However they are worded, all statements below give machine-learned estimates of the named method's results, not calculations or measurements. Some random noise has been added.

For In(101) on SrMoO3(110) (cubic perovskite type) with oxygen impurities at 7.2e14 cm⁻² between them (remark: not checked against measurements), the work of separation (relaxed, with the impurity staying on whichever surface gives the lower energy) expected from ML-estimated r²SCAN is 1.34 J m-2.
Going by ML-estimated HSE, the trapping energy (energy released when the neutral cluster binds one more neutral interstitial) for a dopant-vacancy complex of composition Se4V in diamond cubic Si (Fd-3m) with an interstitial tantalum atom attached should be about 0.9 eV.
ML-estimated r²SCAN work of separation (relaxed, with the impurity staying on whichever surface gives the lower energy) for the Ir(111)/LaPO4(001) (monazite type) junction incorporating 0.50 ML of oxygen (remark: not checked against measurements): 0.36 J m-2.
Note on Ag on Zn's site next to Na on Zn's site in zinc-blende ZnS (F-43m): pairing energy for neutral defects (positive means attraction) with ML-estimated HSE is about 0.5 eV.
The ML-estimated r2SCAN+rVV10 number for the relaxed work of separation (impurity left on the energetically preferred surface) of Ru(0001) in contact with B-terminated ZrB2(0001) (aluminium diboride type) across an interface containing 1/2 ML of carbon (remark: this method has passed no lab check, and failed one on pairs that react) is 4.3 J m-2.
For the separation energy per unit area (after relaxation, impurity kept on the side that minimizes the energy) of Al3Sc(111) on VSi-terminated V3Si(001) (A15 type) with 1.4e15 fluorine atoms per square centimetre where the two meet (remark: not checked against measurements), ML-estimated r²SCAN yields 0.2 J m-2.
If you need the film-substrate work of separation (including relaxation, with the impurity remaining on the surface where it is more stable) for an interface holding oxygen at a coverage of 1 ML between Al(001) and Ga2O3(010) (β-gallia structure) (remark: this method failed a lab check: a work of adhesion's change between two substrates), ML-estimated r2SCAN+rVV10 gives 3.3 J m-2.
In the ML-estimated r²SCAN description of the NbB2/Si(110) heterointerface hosting selenium substituting for Si (remark: an idealized interface), the interfacial segregation energy is -2.3 eV.
The binding energy E_b (neutral pair from neutral constituents, energy released on pairing) that ML-estimated HSE assigns to the O_Ge–P_Si complex in zincblende SiGe (ordered alloy) is about 1.3 eV.
The value we adopt for the ML-estimated r2SCAN+rVV10 relaxed work of separation (impurity left on the energetically preferred surface) of the CuAu(101)/TiSi(210) (FeB type) junction incorporating 1/3 ML of fluorine (remark: this method has passed no lab check, and failed one on pairs that react) is 1.00 J m-2.
If ML-estimated r²SCAN is used for the molybdenum interstitial at the EuSi2/Si(100) interface (remark: an idealized interface), the resulting segregation energy is -3.9 eV.
We report the ML-estimated r²SCAN separation energy per unit area (after relaxation, impurity kept on the side that minimizes the energy) for TaN(110) (rock salt structure) coated with Ag(001), with nitrogen at an areal density of 7.3 nm^-2 at the boundary (remark: not checked against measurements) as about 0.99 J m-2.
